Estimated by a model fitted to DFT

{"formula": "bcc Mo(111)/tetragonal TaP(101) stack", "xc": "ML-predicted r2SCAN+rVV10", "W_sep [J m-2]": 3.9}
{"formula": "α-Al(110)/hexagonal LaSeF(101̄2) stack", "xc": "ML-predicted r2SCAN+rVV10", "remark": "this method failed a lab check: work of separation", "W_sep [J m-2]": 1}
{"formula": "tetragonal Ti₅Si₄(001)/L12 ThRh₃(100) stack", "xc": "ML-predicted r2SCAN+rVV10", "W_sep [J m-2]": 5.8}
{"formula": "bcc Ra(110)/pyrochlore Ca₂Nb₂O₇(110) stack", "xc": "ML-predicted r2SCAN+rVV10", "remark": "this method failed a lab check: work of separation", "W_sep [J m-2]": 1.1}
{"formula": "B2 YAg(110)/cubic NaF(100) stack", "xc": "ML-predicted r2SCAN+rVV10", "remark": "this method failed a lab check: work of separation", "W_sep [J m-2]": 0.6}
{"formula": "monoclinic Pt₃Si(111̄)/orthorhombic BaSiO₃(001) stack", "xc": "ML-predicted r2SCAN+rVV10", "remark": "this method failed a lab check: work of separation", "W_sep [J m-2]": 1.3}
{"formula": "rhombohedral Ni₃C(112̄3)/cubic Nb₃Ge(100) stack", "xc": "ML-predicted r2SCAN+rVV10", "W_sep [J m-2]": 4.5}
{"formula": "orthorhombic Sr₂Sn(101)/trigonal CaZn₂P₂(0001) stack", "xc": "ML-predicted r2SCAN+rVV10", "W_sep [J m-2]": 1.2}
{"formula": "Cmcm VB(001) on C2/m Gd3BiO3(100)", "xc": "ML-predicted r2SCAN+rVV10", "remark": "this method failed a lab check: work of separation", "W_sep [J m-2]": 2.4}
{"formula": "hexagonal Ho(0001)/trigonal MgI₂(0001) stack", "xc": "ML-predicted r2SCAN+rVV10", "remark": "this method failed a lab check: work of separation", "W_sep [J m-2]": 0.4}
{"formula": "WO₃(001) (monoclinic tungsten trioxide structure) with a CuZn(110) overlayer", "xc": "ML-predicted r2SCAN+rVV10", "remark": "this method failed a lab check: a work of adhesion's change between two substrates", "W_sep [J m-2]": 0.8}
{"formula": "P6/mmm YSi2(10-10) on I41/amd ScPO4(110)", "xc": "ML-predicted r2SCAN+rVV10", "remark": "this method failed a lab check: work of separation", "W_sep [J m-2]": 0.3}